Learned estimates of DFT results for real and hypothetical materials (not first-principles results)

ML-r²SCAN+rVV10 run on amorphous Si69K22Ge9 oxide (remark: a learned potential made the glass) finished: mean coordination of the cations = 4.64
ML-r²SCAN+rVV10 run on ZrW2(111) [Fd-3m] on a W(111) [Im-3m] substrate, lattice match 3 finished: contact potential = 0.63 eV
ML-r2SCAN run on SrMgAu2Si (I-4m2) finished: width of hyperbolic range = 0.000 eV
ML-r2SCAN run on NiPd3Ga4 (Fmmm) finished: lowest plasma frequency = 5.49 eV